Surrogate-model predictions

crystal, functional, remark, W_sep [J/m2]
Sr3As4(010) on top of Bi2Te3(0001), ML-estimated r²SCAN+rVV10, -, 0.42
Ir2P(110) on top of PbTi3O7(100), ML-estimated r²SCAN+rVV10, this method failed a lab check: work of separation, 0.85
Pnma GdAlO3(001) on F-43m LuNiSb(110), ML-estimated r²SCAN+rVV10, -, 1.15
LuMg(100) on top of Zr(0001), ML-estimated r²SCAN+rVV10, -, 2.77
Au(001)–RuO2(100) interface, ML-estimated r²SCAN+rVV10, "this method has passed no lab check, and failed one on pairs that react", 1.01
Pnma Nb2C(100) on P4/mmm MnPt(101), ML-estimated r²SCAN+rVV10, -, 3.13
Fd-3m ZrW2(111) on R-3c Al2O3(0001), ML-estimated r²SCAN+rVV10, this method failed a lab check: work of separation, 2.58
ThTe(110) on top of cubic CdSe(110), ML-estimated r²SCAN+rVV10, this method failed a lab check: work of separation, 1.05
I4/m Ga2Te5(121) on P4/nmm SrHCl(001), ML-estimated r²SCAN+rVV10, -, 0.22
Ti2AlC(0001) on top of AgInTe2(001), ML-estimated r²SCAN+rVV10, this method failed a lab check: work of separation, 2.99
Pt2Si(101) on top of La2O2Se(0001), ML-estimated r²SCAN+rVV10, this method failed a lab check: work of separation, 1.53
PrPt2(100) on top of WS2(0001), ML-estimated r²SCAN+rVV10, this method failed a lab check: work of separation, 0.97